Predictions of a model fitted to DFT for possibly hypothetical materials (not calculations):

We ran ML-r2SCAN+rVV10 on amorphous Si75Al25 oxynitride with 62% N (remark: a learned potential made the glass) and found that its modulus of elasticity in tension is 194 GPa.
We ran ML-r2SCAN+rVV10 on amorphous Al87Ni13 oxide (remark: a learned potential made the glass) and found that its modulus of elasticity in tension is 158 GPa.
When melt-quenched amorphous B₄₉C₄₆N₅ (2.525 g/cm3) is calculated with ML-r2SCAN+rVV10 (remark: a learned potential made the glass), the modulus of elasticity in tension is 344 GPa.
We ran ML-r2SCAN+rVV10 on melt-quenched amorphous Ag₁₉Te₁₆Se₃₉S₂₆ (remark: a learned potential made the glass) and found that its modulus of elasticity in tension is 24.0 GPa.
When melt-quenched amorphous Si₀.₅₁Ti₀.₄₉O₁.₄₃N₀.₃₈ is calculated with ML-r2SCAN+rVV10 (remark: a learned potential made the glass), the modulus of elasticity in tension is 108 GPa.
When melt-quenched amorphous Ge₈Sb₂₄Te₆₈ is calculated with ML-r2SCAN+rVV10 (remark: a learned potential made the glass), the modulus of elasticity in tension is 21.1 GPa.
We ran ML-r2SCAN+rVV10 on melt-quenched amorphous Ge₂₆Sb₄₆Se₂₈ (remark: a learned potential made the glass) and found that its modulus of elasticity in tension is 32.0 GPa.
We ran ML-r2SCAN+rVV10 on a-Fe₈₇Bi₁₀Sb₃ (remark: a learned potential made the glass) and found that its modulus of elasticity in tension is 106 GPa.
We ran ML-r2SCAN on a-Fe₇₃Cu₅B₂₂ (remark: a learned potential made the glass; the modulus is about 15% above a fully relaxed glass's) and found that its modulus of elasticity in tension is 175 GPa.
We ran ML-r2SCAN+rVV10 on melt-quenched amorphous Si₀.₇₂B₀.₂₈O₁.₃₉₉N₀.₃₀₇ (remark: a learned potential made the glass) and found that its modulus of elasticity in tension is 73 GPa.
When melt-quenched amorphous W₄₀Co₈Ti₆B₄₆ is calculated with ML-r2SCAN (remark: a learned potential made the glass; the modulus is about 15% above a fully relaxed glass's), the modulus of elasticity in tension is 295 GPa.
We ran ML-r2SCAN+rVV10 on melt-quenched amorphous Si₅₈C₈N₇H₂₇ (at.%, 2.254 g/cm3) (remark: a learned potential made the glass) and found that its modulus of elasticity in tension is 101 GPa.
When melt-quenched amorphous (SnO₂)₀.₄₄₆(ZnO)₀.₃₇(Al₂O₃)₀.₀₈₇(ZrO₂)₀.₀₉₈ is calculated with ML-r2SCAN+rVV10 (remark: a learned potential made the glass), the modulus of elasticity in tension is 124 GPa.
When melt-quenched amorphous (Ta₂O₅)₀.₉₃(Al₂O₃)₀.₀₇ is calculated with ML-r2SCAN+rVV10 (remark: a learned potential made the glass), the modulus of elasticity in tension is 91 GPa.
We ran ML-r2SCAN+rVV10 on melt-quenched amorphous In₂₇Sb₃₂Te₄₁ (remark: a learned potential made the glass) and found that its modulus of elasticity in tension is 28.5 GPa.
We ran ML-r2SCAN+rVV10 on melt-quenched amorphous (Y₂O₃)₀.₅₇₅(SrO)₀.₄₂₅ (remark: a learned potential made the glass) and found that its modulus of elasticity in tension is 88 GPa.
When melt-quenched amorphous (In₂O₃)₀.₆₇₃(Al₂O₃)₀.₁₉₆(TiO₂)₀.₁₃₁ is calculated with ML-r2SCAN+rVV10 (remark: a learned potential made the glass), the modulus of elasticity in tension is 113 GPa.
We ran ML-r2SCAN+rVV10 on melt-quenched amorphous La₄₃Y₃₅Se₂₂ (remark: a learned potential made the glass) and found that its modulus of elasticity in tension is 41.5 GPa.
We ran ML-r2SCAN+rVV10 on amorphous B39H61 at 1.896 g/cm³ (remark: a learned potential made the glass) and found that its modulus of elasticity in tension is 153 GPa.
When melt-quenched amorphous In₂₆Te₂₄Se₅₀ is calculated with ML-r2SCAN+rVV10 (remark: a learned potential made the glass), the modulus of elasticity in tension is 26.1 GPa.
When amorphous Hf67Pt22Sr11 oxide is calculated with ML-r2SCAN+rVV10 (remark: a learned potential made the glass), the modulus of elasticity in tension is 118 GPa.
When amorphous N78B22 is calculated with ML-r2SCAN (remark: a learned potential made the glass; the modulus is about 15% above a fully relaxed glass's), the modulus of elasticity in tension is 58 GPa.
When melt-quenched amorphous (ZrO₂)₀.₉₇₄(B₂O₃)₀.₀₂₆ is calculated with ML-r2SCAN+rVV10 (remark: a learned potential made the glass), the modulus of elasticity in tension is 138 GPa.
When melt-quenched amorphous (Al₂O₃)₀.₈₆₉(TiO₂)₀.₁₃₁ is calculated with ML-r2SCAN+rVV10 (remark: a learned potential made the glass), the modulus of elasticity in tension is 161 GPa.
We ran ML-r2SCAN+rVV10 on melt-quenched amorphous Hf₄₀Si₆₀ (at.%, 2.540 g/cm3) (remark: a learned potential made the glass) and found that its modulus of elasticity in tension is 148 GPa.
When melt-quenched amorphous Si₀.₆₈Ba₀.₁₇Mg₀.₀₈B₀.₀₇O₀.₆₅₃N₀.₇₀₈ is calculated with ML-r2SCAN+rVV10 (remark: a learned potential made the glass), the modulus of elasticity in tension is 101 GPa.
We ran ML-r2SCAN+rVV10 on melt-quenched amorphous As₃₈Sb₃₇Te₂₅ (remark: a learned potential made the glass) and found that its modulus of elasticity in tension is 27.1 GPa.
We ran ML-r2SCAN+rVV10 on melt-quenched amorphous Nb₃₂Se₄₀S₂₈ (remark: a learned potential made the glass) and found that its modulus of elasticity in tension is 40.5 GPa.
We ran ML-r2SCAN+rVV10 on melt-quenched amorphous (Ta₂O₅)₀.₄₉₁(Y₂O₃)₀.₃₆₁(SiO₂)₀.₁₄₈ (remark: a learned potential made the glass) and found that its modulus of elasticity in tension is 100 GPa.
We ran ML-r2SCAN+rVV10 on melt-quenched amorphous (Nb₂O₅)₀.₄₉(La₂O₃)₀.₃₉(Ta₂O₅)₀.₁₂ (remark: a learned potential made the glass) and found that its modulus of elasticity in tension is 77 GPa.
We ran ML-r2SCAN+rVV10 on melt-quenched amorphous As₁₅Se₆S₇₉ (remark: a learned potential made the glass) and found that its modulus of elasticity in tension is 10.8 GPa.
We ran ML-r2SCAN+rVV10 on melt-quenched amorphous (B₂O₃)₀.₅₇(Y₂O₃)₀.₄₃ (remark: a learned potential made the glass) and found that its modulus of elasticity in tension is 87 GPa.